Machine-learning estimates for materials that may not exist (not simulated directly):

- Ta7WGe16 in P222, orthorhombic: ML-r2SCAN R(450 nm) 53.7 %